Properties predicted by machine learning for possibly hypothetical materials

According to ML-r²SCAN, ordered MgSn0.5Si0.5As2 [I-42m] (at a temperature of 300 K) has a phonon thermal conductivity of the isotopically pure crystal of 14.6 W/(m·K). According to ML-r²SCAN, CeNaS2 [P21/c] (at a temperature of 300 K) has a phonon thermal conductivity of the isotopically pure crystal of 2.16 W/(m·K). According to ML-r2SCAN+rVV10, PbBeAg2Se4 [I-4] has a Tr(κL)/3 of the isotopically pure material at room temperature (BTE, r2SCAN functional) of 0.69 W/(m·K). According to ML-r2SCAN+rVV10, Zn2YLiS4 [P-3m1] has a Tr(κL)/3 of the isotopically pure material at room temperature (BTE, r2SCAN functional) of 4.4 W/(m·K). According to ML-r²SCAN, BiVTmHO5 [I-42m] has a Tr(κL)/3 of the isotopically pure material at room temperature (BTE, r2SCAN functional) of 2.02 W/(m·K). At the ML-r2SCAN+U level, TcMo2Ba4O12 [P63mc] (at a temperature of 300 K) shows a phonon thermal conductivity of the isotopically pure crystal of 1.87 W/(m·K). At the ML-r2SCAN+rVV10 level, SnNa4Se4 [P-421c] (at a temperature of 300 K) shows a phonon thermal conductivity of the isotopically pure crystal of 0.78 W/(m·K). According to ML-r2SCAN+rVV10, AgGaGeSe4 [I-4] (at 300 K) has a phonon thermal conductivity of the isotopically pure crystal of 2.26 W/(m·K). According to ML-r2SCAN+rVV10, ZrBa6S8 [Fm-3m] (at a temperature of 300 K) has a phonon thermal conductivity of the isotopically pure crystal of 2.56 W/(m·K). According to ML-r2SCAN+rVV10, Pa3Na2FrTe9 [Pbca] has a Tr(κL)/3 of the isotopically pure material at room temperature (BTE, r2SCAN functional) of 0.44 W/(m·K). At the ML-r²SCAN level, NpCuRbSe3 [Cmcm] shows a Tr(κL)/3 of the isotopically pure material at room temperature (BTE, r2SCAN functional) of 1.97 W/(m·K). At the ML-r²SCAN level, YGa7As8 [F-43m] (at a temperature of 300 K) shows a phonon thermal conductivity of the isotopically pure crystal of 9.5 W/(m·K).